Wherever a method is named below, the value is a machine-learned estimate of what it would give, not a calculation or measurement. Some random noise has been added.

For the Os(0001)/W-terminated WC(0001) (tungsten carbide type) boundary decorated with F impurities at 1.3e15 cm⁻² (remark: this method has passed no lab check, and failed one on pairs that react), the interfacial work of separation at the surrogate r²SCAN+rVV10 level of theory is 0.6 J m⁻².
Checked the surrogate r²SCAN+rVV10 work of adhesion (energy per area to part the interface into relaxed surfaces, leaving the impurity where the energy is lower) for Al-terminated Ti2AlC(0001) (211 MAX type) covered first with F at a dose of 4.1e14 cm^-2 and then with Ca(111) (remark: this method has passed no lab check, and failed one on pairs that react) and got 1.3 J m⁻².
The surrogate DFT-r2SCAN data give the work of separation (relaxed separated slabs minus the joined interface, per unit area, with the impurity on its preferred side) for TaN(110) (rock salt structure) coated with Cr(110), with an amount of H equivalent to 0.92 ML at the boundary (remark: not checked against measurements) as about 2.6 J m⁻².
The relaxed work of adhesion that surrogate r²SCAN+rVV10 assigns to the Ag(111)/N-terminated Ta2N(11-21) (ε-Fe2N type) junction incorporating Ti at a coverage of 0.20 ML (remark: this method has passed no lab check, and failed one on pairs that react) is 1.8 J m⁻².
In this work, the impurity-modified work of separation for Ag(111) on C-terminated WC(0001) (tungsten carbide type) with 7.8 atoms of C per square nanometre where the two meet (remark: this method has passed no lab check, and failed one on pairs that react) at the surrogate r²SCAN+rVV10 level is about 0.6 J m⁻².
What does surrogate DFT-r2SCAN give for the relaxed interfacial work of separation of the Ni(111)/BaF2(111) (fluorite type) interface after the addition of Zr impurities at 7.6e14 cm⁻² (remark: not checked against measurements)? about 1.0 J m⁻².
For the relaxed work of separation (impurity left on the energetically preferred surface) of an interface holding an amount of S equivalent to 3/4 ML between Au(111) and V-terminated SrVO3(001) (cubic perovskite type) (remark: this method has passed no lab check, and failed one on pairs that react), surrogate r²SCAN+rVV10 yields 1.0 J m⁻².
Here the relaxed adhesion energy (work per area to split the interface, minimized over which surface keeps the impurity) for Rh(111) bonded to CoSi(001) (FeSi type) with an amount of Si equivalent to 0.60 ML in between (remark: this method has passed no lab check, and failed one on pairs that react) is given by surrogate r²SCAN+rVV10 as 2.6 J m⁻².
